Estimates, from a fitted model

# ML-estimated volume per atom [Å^3]; ML-estimated thermal conductivity [W/(m K)]; ML-estimated thermal expansion coefficient [10⁻⁶/K]; ML-estimated bulk modulus [GPa]
BrC6Cl3H2 is 16.21, 2.27, 35.0, 9.8
Eu2Si2S2O5 is 15.42, 4.27, 7.2, 102
MnH9C3F2Cl3O2 is 12.26, 1.45, 24.9, 14.2
HfSnS is 19.79, 22.0, 10.7, 120
CsTiCl3 is 27.8, 0.79, 28.1, 18.3
CdBa4Pd is 41.5, 1.45, 19.9, 19.2
Ho26Ru8Sb9 is 24.9, 1.51, 11.2, 73
Pr2Bi3Sb3As2O20 is 13.77, 1.58, 7.4, 110
KZn2P2HO8 is 13.62, 1.64, 15.4, 36.6
NH16Ba3C6S2O10 is 11.11, 1.14, 25.0, 22.2
Cs18Na15Ga3Sb14 is 38.3, 0.498, 32.1, 17.2
SrGePbO4 is 15.90, 1.68, 12.1, 65
Ba5B3BrO9 is 17.30, 1.52, 15.8, 61
Ge2Pd5 is 14.69, 16.9, 14.2, 166
NaGaF4 is 12.54, 3.68, 15.8, 51
CuH6ClN2 is 10.46, 1.39, 23.0, 20.3
BaYbFeCoO5 is 12.92, 3.61, 11.3, 111
(NF4)2CuCl4 is 16.99, 1.15, 31.3, 9.9
MgGa2Se3S is 24.0, 1.96, 9.0, 41.3
Al2Cu0.07Zn0.93O4 is 9.45, 10.5, 6.7, 205
NaVNiO4 is 11.89, 3.75, 13.8, 82
Ta3As5 is 17.83, 7.5, 7.5, 156
RbRhF5 is 15.80, 1.20, 26.1, 18.7
Co21Al6As2 is 11.73, 10.7, 12.8, 171
Li2PdSiO4 is 10.56, 5.2, 11.7, 90
CaCr2H8C2N2O4 [P3_221, No. 154] is 9.93, 1.85, 18.0, 34.4
Pd2CClO4 is 14.41, 5.1, 15.3, 39.4
Rb3CoAsCO7 is 16.54, 1.25, 23.0, 41.5
K2NaSc0.98Mn0.02F6 is 15.20, 2.34, 22.1, 43.4
Ba6LiV4Cl3O15 is 17.63, 1.82, 15.2, 50.0
CeCdS3 is 23.7, 1.37, 10.8, 65
Y2Mn1.8Ti0.2O7 is 11.17, 3.21, 8.9, 202